{"formula": "ScTiCu4ZrGa", "sg": "P4/mmm", "xc": "ML-DFT-r2SCAN", "interband part of Im ε(ω) at a photon energy of 2 eV": 12.0}
{"formula": "Y3SbTe2", "sg": "Immm", "xc": "ML-DFT-r2SCAN", "interband part of Im ε(ω) at a photon energy of 2 eV": 2.67}
{"formula": "Co2RuIr2", "sg": "P-3m1", "xc": "ML-DFT-r2SCAN", "interband part of Im ε(ω) at a photon energy of 2 eV": 35.4}
{"formula": "Pt4Mg5", "sg": "I4/mmm", "xc": "ML-DFT-r2SCAN", "interband part of Im ε(ω) at a photon energy of 2 eV": 13.9}
{"formula": "La2Al3Bi3", "sg": "Pmmm", "xc": "ML-r2SCAN+rVV10", "interband part of Im ε(ω) at a photon energy of 2 eV": 21.1}
{"formula": "Hf2WRu", "sg": "P4/mmm", "xc": "ML-DFT-r2SCAN", "interband part of Im ε(ω) at a photon energy of 2 eV": 17.4}
{"formula": "Cr2Sm", "sg": "I4/mmm", "xc": "ML-DFT-r2SCAN", "interband part of Im ε(ω) at a photon energy of 2 eV": 19.6}
{"formula": "CaTeRhCo2", "sg": "C2/m", "xc": "ML-DFT-r2SCAN", "interband part of Im ε(ω) at a photon energy of 2 eV": 17.3}
{"formula": "CaGa3Sn", "sg": "Cm", "xc": "ML-DFT-r2SCAN", "interband part of Im ε(ω) at a photon energy of 2 eV": 30.5}
{"formula": "CaBeAs2", "sg": "Fmm2", "xc": "ML-DFT-r2SCAN", "interband part of Im ε(ω) at a photon energy of 2 eV": 7.8}
{"formula": "NdTaO3", "sg": "Ibam", "xc": "ML-DFT-r2SCAN", "interband part of Im ε(ω) at a photon energy of 2 eV": 4.98}
{"formula": "BaGa2AuZn", "sg": "Imm2", "xc": "ML-DFT-r2SCAN", "interband part of Im ε(ω) at a photon energy of 2 eV": 20.0}
{"formula": "NiSn2P3", "sg": "Imm2", "xc": "ML-DFT-r2SCAN", "interband part of Im ε(ω) at a photon energy of 2 eV": 12.6}
{"formula": "Ba6IrTe2", "sg": "P-62m", "xc": "ML-DFT-r2SCAN", "interband part of Im ε(ω) at a photon energy of 2 eV": 5.28}
{"formula": "MgCu2Si2", "sg": "I4/mmm", "xc": "ML-DFT-r2SCAN", "interband part of Im ε(ω) at a photon energy of 2 eV": 11.3}
{"formula": "Ni4RhAu2", "sg": "R-3m", "xc": "ML-DFT-r2SCAN", "interband part of Im ε(ω) at a photon energy of 2 eV": 19.1}
{"formula": "ordered Sr0.5Ca0.5Au2", "sg": "P6/mmm", "xc": "ML-DFT-r2SCAN", "interband part of Im ε(ω) at a photon energy of 2 eV": 10.8}
{"formula": "Ni7Mg", "sg": "Fm-3m", "xc": "ML-DFT-r2SCAN", "interband part of Im ε(ω) at a photon energy of 2 eV": 17.8}
{"formula": "NaHf4Ta5GaSbC8", "sg": "Pc", "xc": "ML-DFT-r2SCAN", "interband part of Im ε(ω) at a photon energy of 2 eV": 15.0}
{"formula": "Hf4Pt3Cu", "sg": "Pmm2", "xc": "ML-DFT-r2SCAN", "interband part of Im ε(ω) at a photon energy of 2 eV": 18.2}
{"formula": "IrNiGaCu", "sg": "Pmmm", "xc": "ML-DFT-r2SCAN", "interband part of Im ε(ω) at a photon energy of 2 eV": 21.1}
{"formula": "La2Pt3AgAl4", "sg": "P-4m2", "xc": "ML-DFT-r2SCAN", "interband part of Im ε(ω) at a photon energy of 2 eV": 12.7}
{"formula": "Cu3Mn", "sg": "Pm-3n", "xc": "ML-DFT-r2SCAN", "interband part of Im ε(ω) at a photon energy of 2 eV": 21.8}
{"formula": "Lu2NiSn6", "sg": "Cmmm", "xc": "ML-DFT-r2SCAN", "interband part of Im ε(ω) at a photon energy of 2 eV": 23.8}
{"formula": "LaTa3Cu4", "sg": "Immm", "xc": "ML-DFT-r2SCAN", "interband part of Im ε(ω) at a photon energy of 2 eV": 20.4}
{"formula": "Rh3Mn2Ag", "sg": "P4/mmm", "xc": "ML-DFT-r2SCAN", "interband part of Im ε(ω) at a photon energy of 2 eV": 20.9}
{"formula": "Ti3Ni3Ba", "sg": "P6_3/m", "xc": "ML-DFT-r2SCAN", "interband part of Im ε(ω) at a photon energy of 2 eV": 21.4}
{"formula": "Sc3Pt7Al4", "sg": "C2/m", "xc": "ML-DFT-r2SCAN", "interband part of Im ε(ω) at a photon energy of 2 eV": 19.4}
{"formula": "Sr3InP", "sg": "C2/m", "xc": "ML-r2SCAN+rVV10", "interband part of Im ε(ω) at a photon energy of 2 eV": 9.3}
{"formula": "Hf3Cu2Ga", "sg": "P-4c2", "xc": "ML-DFT-r2SCAN", "interband part of Im ε(ω) at a photon energy of 2 eV": 19.6}
{"formula": "La2Al2Fe3Cu3Rh4", "sg": "C2/m", "xc": "ML-DFT-r2SCAN", "interband part of Im ε(ω) at a photon energy of 2 eV": 21.5}
{"formula": "Sr2La5Al3", "sg": "Ibam", "xc": "ML-DFT-r2SCAN", "interband part of Im ε(ω) at a photon energy of 2 eV": 20.6}